{"formula": "Ni2Pd3O8", "sg": "C2/m", "xc": "ML-r2SCAN", "total (electronic + ionic) dielectric constant": 11.6}
{"formula": "Cs2Mg3Sc6Cu4Hg2Se17", "sg": "C2/c", "xc": "ML-r2SCAN", "total (electronic + ionic) dielectric constant": 18.3}
{"formula": "Y2Cu2O5", "sg": "C2/m", "xc": "ML-r2SCAN and HSE06", "total (electronic + ionic) dielectric constant": 15.1}
{"formula": "K4Nb2S11", "sg": "Pca21", "xc": "ML-r2SCAN+rVV10, with HSE06's ε∞", "total (electronic + ionic) dielectric constant": 8.0}
{"formula": "Ba2BiVO6", "sg": "Cmc21", "xc": "ML-r2SCAN", "total (electronic + ionic) dielectric constant": 12.3}
{"formula": "K2PdF5", "sg": "Cmcm", "xc": "ML-r2SCAN and r2SCAN+rVV10", "total (electronic + ionic) dielectric constant": 6.33}
{"formula": "Mg2Ga2SeS4", "sg": "P-3m1", "xc": "ML-r2SCANh", "total (electronic + ionic) dielectric constant": 9.2}
{"formula": "PbHf(FeO3)2", "sg": "P-6m2", "xc": "ML-r2SCAN", "total (electronic + ionic) dielectric constant": 46.3}
{"formula": "Ba3SnO4", "sg": "Pmn21", "xc": "ML-r2SCAN+U, with HSE06's ε∞", "total (electronic + ionic) dielectric constant": 18.6}
{"formula": "Cs8Zn3BeTi4O16", "sg": "P1", "xc": "ML-r2SCAN", "total (electronic + ionic) dielectric constant": 10.6}
{"formula": "Cu2MgFe3O8", "sg": "P4332", "xc": "ML-PBEsol+U", "total (electronic + ionic) dielectric constant": 22.0}
{"formula": "Sc(SeO4)F", "sg": "C2/c", "xc": "ML-r2SCAN+U and HSE06", "total (electronic + ionic) dielectric constant": 8.1}